Estimates, from a fitted model

Columns: ML-estimated elastic constant C12 [GPa]; ML-estimated Debye temperature [K]; ML-estimated polycrystalline shear modulus [GPa]; ML-estimated atomic volume [Å^3]; ML-estimated enthalpy of formation ΔH_f [eV/atom]
CsBi4F13 (I4/m, No. 87), 28.4 220 20.9 15.83 -2.45